Surrogate-model predictions

- zinc-blende SiGe, defect pair of a Ge monovacancy and a substitutional Sr impurity at the Ge site, ordered mixed crystal: surrogate DFT-HSE06 binding energy of the complex for Sr_Ge^1+ + V_Ge^0 ⇌ (Sr_Ge–V_Ge)^1+ (energy cost of separating the pair) 2.13 eV
- wurtzite GaN [P63mc], Ca on Ga's site next to interstitial N: surrogate DFT-HSE06 (remark: shallow levels aren't counted) (1+/0) defect level above the top of the valence band 0.96 eV
- monoclinic gallium sesquioxide, defect pair of F at an interstitial site and Be at an interstitial site: ML-DFT-HSE06 binding energy of the complex for Be_i^2+ + F_i^0 ⇌ (Be_i–F_i)^2+ (energy cost of separating the pair) 0.33 eV
- LiTaO3 [R3c], Y migration by the interstitial mechanism, rhombohedral, charge +3: ML-predicted DFT-HSE06 migration barrier 2.42 eV
- aluminium nitride, defect pair of Cl at an interstitial site and a substitutional S impurity at the N site: ML-estimated DFT-HSE06 binding energy of the complex for S_N^1+ + Cl_i^0 ⇌ (S_N–Cl_i)^1+ (energy cost of separating the pair) 0.13 eV
- sinoite (disilicon dinitride oxide), defect pair of a substitutional C impurity at the O site and a substitutional Be impurity at the Si site: ML-DFT-HSE06 binding energy of the complex for neutral pair from neutral constituents (energy cost of separating the pair) 2.87 eV
- anatase titanium(IV) oxide, defect pair of a substitutional Ca impurity at the Ti site and a substitutional C impurity at the O site: ML-estimated DFT-HSE06 binding energy of the complex for C_O^2+ + Ca_Ti^2- ⇌ (C_O–Ca_Ti)^0 (energy cost of separating the pair) 0.69 eV
- β-carborundum, defect pair of a substitutional As impurity at the C site and a substitutional Al impurity at the Si site: surrogate DFT-HSE06 binding energy of the complex for Fermi energy at mid-gap (energy cost of separating the pair) 0.56 eV
- In2O3 [Ia-3], Nb migration by the interstitial mechanism, bixbyite, charge +4: ML-predicted DFT-r2SCAN migration barrier 1.68 eV
- elemental silicon, defect pair of Mn at an interstitial site and a substitutional Ag dopant: surrogate DFT-HSE06 (remark: shallow levels aren't counted) (1+/0) defect level above the top of the valence band 0.33 eV
- MgO [Fm-3m], Re migration by the vacancy mechanism, rock-salt, on Mg's site, paired with a vacancy of Mg, charge +3: ML-predicted DFT-HSE06 migration barrier 3.63 eV
- bixbyite yttrium sesquioxide, Cl hopping between interstitial positions, 1+ charge state: ML-predicted DFT-r2SCAN migration barrier 1.67 eV
- wurtzite beryllium monoxide [#186], defect pair of a substitutional Y impurity at the Be site and a substitutional As impurity at the Be site: ML-DFT-HSE06 binding energy of the complex for As_Be^3+ + Y_Be^1+ ⇌ (As_Be–Y_Be)^4+ (energy cost of separating the pair) -2.01 eV
- ZrSiO4 [I41/amd], Ga on Zr's site next to Mg on Si's site: estimated DFT-HSE06 (remark: shallow levels aren't counted) (2+/1+) defect level above the top of the valence band 0.02 eV
- zinc monoselenide, V_Zn-mediated Be_Zn diffusion, 2- charge state: ML-predicted DFT-r2SCAN migration barrier 1.5 eV
- α-quartz germanium(IV) oxide, defect pair of a substitutional Te impurity at the O site and a substitutional Ca impurity at the Ge site: ML-predicted DFT-HSE06 (remark: shallow levels aren't counted) (2+/1+) defect level above the top of the valence band 2.1 eV
- garnet Y3Al5O12, V_O-mediated S_O diffusion, neutral charge state: surrogate DFT-r2SCAN migration barrier 3.6 eV
- BN [F-43m], C on N's site next to Si on B's site: ML-predicted DFT-HSE06 (remark: shallow levels aren't counted) (1+/0) defect level above the top of the valence band 0.26 eV
- HfO2 [Pca21], In migration by the vacancy mechanism, polar orthorhombic, on Hf's site, paired with a vacancy of Hf, charge -5: ML-estimated DFT-r2SCAN migration barrier 2.42 eV
- monoclinic hafnium zirconate [#7], defect pair of a substitutional Lu impurity at the Hf site and a substitutional Ge impurity at the Zr site, ordered mixed crystal: ML-DFT-HSE06 binding energy of the complex for Ge_Zr^1+ + Lu_Hf^0 ⇌ (Ge_Zr–Lu_Hf)^1+ (energy cost of separating the pair) 0.38 eV
- gallium monoarsenide, defect pair of a substitutional Zr impurity at the Ga site and a substitutional Al impurity at the Ga site: estimated DFT-HSE06 binding energy of the complex for Al_Ga^0 + Zr_Ga^1+ ⇌ (Al_Ga–Zr_Ga)^1+ (energy cost of separating the pair) -0.01 eV
- A-type lanthanum sesquioxide, defect pair of an O antisite on the La site and a substitutional Cl impurity at the O site: ML-DFT-HSE06 binding energy of the complex for neutral pair from neutral constituents (energy cost of separating the pair) 4.11 eV
- zinc monoxide, defect pair of a substitutional Ti impurity at the Zn site and a substitutional Cl impurity at the O site: ML-DFT-HSE06 (remark: shallow levels aren't counted) (3+/2+) defect level above the top of the valence band 1.78 eV
- rock-salt zirconium(III) nitride, V_N-mediated Nb_N diffusion: ML-estimated DFT-r2SCAN migration barrier 4.27 eV